Compound & Symmetry & Functional & Highest phonon frequency [cm-1] \\
\hline
Ag2Mn3S6 & C2/m & ML-r2SCAN meta-GGA & 342 \\